Properties predicted by machine learning for real and hypothetical materials (not first-principles results).

[ML-r2SCAN meta-GGA] Li2PrNdTe4 (space group P2/m, No. 10): electron effective mass = 0.42 mₑ